Rough figures, taken from calculations and perturbed at random.

For reference, the approximate r2SCAN+rVV10 with HSE06 band edges hole barrier from the lower sheet into the upper for GaSe on MoSi2N4 (remark: this method failed a lab check: barrier for holes) is about 0.96 eV.
Question: For a F–F defect pair (F_O–F_i) in ZnGaInO4 (P2/m, No. 10, atomically ordered alloy) (remark: F_i can rearrange into a lower defect), what is the binding energy (positive if they attract) (F_O(+1) + F_i(0) → F_O–F_i(+1)) in approximate r²SCAN? Answer: about 0.64 eV.
Using approximate r²SCAN, we find that the binding energy (positive if they attract) (La_Al(0) + v_O(+2) → La_Al–v_O(+2)) for a La–vacancy defect pair (LaAl–VO) in α-Al2O3 is 2.5 eV.
For a system consisting of an Al–Y defect pair (AlHf–YHf) in ordered Hf0.5Zr0.5O2 (Pc, No. 7, atomically ordered alloy), the approximate r²SCAN binding energy (positive if they attract) (Al_Hf(-1) + Y_Hf(-1) → Al_Hf–Y_Hf(-2)) is 0.1 eV.
The upper bound on the migration barrier (within the (1 -1 0) plane) for Hf migration by the vacancy mechanism in GeO2 (P42/mnm, rutile, on Ge's site, paired with a vacancy of Ge, charge -4), according to approximate r²SCAN, is 3.98 eV.
Density functional theory with approximate r²SCAN puts the transition level above valence band (+3/+2) for Hf on In's site next to Mo on In's site in bixbyite In2O3 (Ia-3) at about 1.7 eV.
The partition energy (inside AlN less inside GaN) for an interstitial copper atom at the interface of AlN grown on (0001)-oriented GaN (areal density 2.85 × 10¹⁴ cm⁻²), according to approximate HSE, is 0.8 eV.
Checked the approximate PBE0 binding energy (positive if they attract) (Sr_Hf(+1) + Sr_Hf(+1) → Sr_Hf–Sr_Hf(+2)) for a Sr–Sr defect pair (SrHf–SrHf) in polar orthorhombic HfO2 (Pca2_1, No. 29) (remark: the host may rearrange around Sr_Hf–Sr_Hf(+2); the host may rearrange around Sr_Hf(+1)) and got 0.07 eV.
For P_i diffusion in monoclinic HfO2 (singly negative), the migration barrier (within the (1 0 0) plane) expected from approximate HSE is about 1.7 eV.
As for an Al–Si defect pair (AlIn–SiIn) in bixbyite In2O3, the binding energy (positive if they attract) (between neutral defects) with approximate HSE comes out at about -0.29 eV.
Based on approximate r²SCAN, the segregation energy (from the interior of Ge) for B replacing Ge or Si at the interface between Ge and the Si(110) substrate (areal density 0.8 × 10¹⁴ cm⁻²) is estimated at 0.1 eV.
System: a S–Cu defect pair (S_O–Cu_i) in m-HfO2 (remark: a level of S_O–Cu_i may be missing); functional: approximate HSE; metastable transition level below conduction band (+5/+4): 5.1 eV.
The segregation energy (from the interior of Si) obtained with approximate r²SCAN for F as an interstitial at the interface of Ge on Si(001) (1.69×10¹⁴ per cm²) is about -0.2 eV.
According to approximate r²SCAN, the upper bound on the migration barrier (in all three dimensions) for Ru_i diffusion in rutile SnO2 (triply positive, unpaired electrons: 1) (remark: r2SCAN's barrier changed by -0.32 eV from the smaller supercell to the larger, so it may not be converged in the cell's size; If the spin changes on the way, to 3 unpaired electrons, the barrier in r2SCAN could be as low as 1.95 eV; If the spin changes on the way, to 3 unpaired electrons, the barrier in HSE06 could be as low as 2.03 eV) equals 2.08 eV.
Our approximate r²SCAN estimate of the migration barrier (in all three dimensions) for Hf_i diffusion in diamond-cubic C (singly positive, unpaired electrons: 1) (remark: In r2SCAN a form with the displaced host atom further from the guest, or the host further rearranged, lies up to 1.2 eV below the lowest compact form) is 2.06 eV.
